ML estimates for materials that may not exist (not simulated directly)

Calculations on Sn₇Ag₄Se₁₆ (R-3m) with ML-r²SCAN+rVV10 yield a N(E_F) with SOC of 0.071 per eV per atom.
Calculations on SrBi₂P₄O₁₄ (P-1) with ML-r²SCAN+U yield a vib. free energy (298 K) of 58 meV atom⁻¹.
Calculations on La₂S₂Te (I4/mmm) (300 K) with ML-r2SCAN yield a percentage contribution of tunneling to thermal conductivity of 2.0.
With ML-r2SCAN, we obtain for Ni3Co (Immm) an elastic stiffness C33 of 364 GPa.